Estimates, from a fitted model

ML-estimated E_g^dir [eV]:
Ba₀.₁Pb₀.₉S, 1.26
BeNi2Bi2Se6, 0.78
CoGe4As4, 0.69
SrO0.94S0.06, 5.12
GeNCl, 4.97
TiSnRh, 0.81
Zn₃SbN, 0.76
FeGe₄P₄, 0.97
Cs2AgBiBr3.35I2.65, 2.29
CaZrAlN3, 2.97
KSe, 2.24
Cs₂Ge₂Hg₃MnO₁₀, 2.61
GeS₀.₄₅Te₀.₅₅, 0.96
Cd₀.₉₃Mg₀.₀₇O, 2.21
Y₂AgI₇, 3.16
Dy₄Au₂O₉, 2.98
Cs2SBr6 (P4/mnc), 2.56
Ca₀.₉₈Ag₀.₀₂O, 4.50
LaFe2O4, 1.31
Si₃RuAs₃, 1.47
Ge₀.₉₂Sn₀.₀₈S, 1.54
In₅GaAs₅P, 0.86
SrS₀.₀₂Te₀.₉₈, 3.47
Ga₁.₇₉Al₀.₂₁O₃ (C2/m), 5.26
SnO₁.₇₆Se₀.₂₄, 2.79
LiBiI₄, 2.20
Mg₀.₈Zn₀.₂O, 6.31
GeS0.85Se0.15, 1.53
S₀.₈O₀.₂, 3.11
Ca₁.₉₉Fe₀.₀₁B₂O₅, 5.35
GdAgCdAs₂, 0.89
PtB₃P₃ (Cm), 1.97